Pd2Ir (Cmcm); ML-r2SCAN, quasi-harmonic to first order; average linear CTE at 300 K (r2SCAN): 10.1 ×10⁻⁶ K⁻¹
Zn4NiO5 (P42/m); ML-r2SCAN, quasi-harmonic to first order; average linear CTE at 300 K (r2SCAN): 7.3 ×10⁻⁶ K⁻¹
Ni9Mo7 (I4/mmm); ML-r2SCAN meta-GGA; direction-averaged coefficient of linear thermal expansion (CLTE) at 300 K: 8.2 ×10⁻⁶ K⁻¹
La3S4 (I4/mmm); ML-r2SCAN, quasi-harmonic to first order; average linear CTE at 300 K (r2SCAN): 8.9 ×10⁻⁶ K⁻¹
Mg2Ca3Rh (P63/mmc); ML-r2SCAN, quasi-harmonic to first order; average linear CTE at 300 K (r2SCAN): 17.2 ×10⁻⁶ K⁻¹
IrRhPd4 (P4/mmm); ML-r2SCAN, quasi-harmonic to first order; average linear CTE at 300 K (r2SCAN): 10.3 ×10⁻⁶ K⁻¹
YMgSiSnRh2 (P-3m1); ML-r2SCAN, quasi-harmonic to first order; average linear CTE at 300 K (r2SCAN): 11.2 ×10⁻⁶ K⁻¹
barium diboride (BaB2) (P63/mmc); ML-r2SCAN meta-GGA; direction-averaged coefficient of linear thermal expansion (CLTE) at 300 K: 13.1 ×10⁻⁶ K⁻¹
Al3CuCo2 (P-3m1); ML-r2SCAN, quasi-harmonic to first order; average linear CTE at 300 K (r2SCAN): 11.2 ×10⁻⁶ K⁻¹
SrHfB2O6 (R-3c); ML-r2SCAN meta-GGA; direction-averaged coefficient of linear thermal expansion (CLTE) at 300 K: 4.1 ×10⁻⁶ K⁻¹
Mo3N2 (Fddd); ML-r2SCAN, quasi-harmonic to first order; average linear CTE at 300 K (r2SCAN): 5.4 ×10⁻⁶ K⁻¹
Pt3CTe (P21); ML-r2SCAN, quasi-harmonic to first order; average linear CTE at 300 K (r2SCAN): 8.1 ×10⁻⁶ K⁻¹